| Compound | Symmetry | Case | Method | Remark | Result |
|---|---|---|---|---|---|
| LiAlSi(110) with a NbGe2(10-10) overlayer | - | - | ML-r²SCAN+rVV10 with HSE06 band edges | this method failed a lab check | electron injection barrier 0.19 eV |
| FeSe2(010) with a TiN(100) overlayer, lattice match 3 | - | - | ML-r²SCAN+rVV10 with HSE06 band edges | this method failed a lab check | electron injection barrier 1.17 eV |
| Ta3Ru gate electrode on amorphous ZrO2 | - | - | ML-r²SCAN | a learned potential made the glass; this method failed a lab check | effective work function 3.96 eV |
| Al6Ca4GaNi6Y(10-10) slab | P63/mmc | - | an ML model of the study of adsorption in HSE06+D4 (starting from r²SCAN's structures) | - | ΔE_O* (HSE06+D4) -2.45 eV |
| film of SrF2(111) on BeO2H2(011) | - | - | ML-r²SCAN+rVV10 with HSE06 band edges | - | valence-band offset (SrF2 minus BeO2H2) -1.50 eV |
| SrNb5Mo4NO24 | C2/m | - | ML-HSE | - | optical dielectric constant 4.40 |
| F2O3TiZn2 | P4/nmm | antisite O on the F sublattice | ML-HSE | further charges may be stable | transition level ε(0/-) measured from the VBM 0.90 eV |
| CdCl3Cs2F | P21 | - | ML-r²SCAN+U | without LO-TO splitting | highest Γ-point phonon frequency 345 cm⁻¹ |
| Cl6Cs2GeHg | P-1 | - | ML-r²SCAN+rVV10 | - | electron band mass 0.41 m_e |
| Cs2STe2(001) slab | P21 | from the bulk band edges | ML-r²SCAN | - | ionization energy 3.59 eV |
| Cu2V2O7 (copper(II) pyrovanadate) | C2/c | neutral O vacancy, under oxygen-rich conditions | ML-r²SCAN+U | - | formation enthalpy 2.56 eV |
| Mg3MoN4 | C2/m | - | ML-r²SCAN | - | optical dielectric constant 5.34 |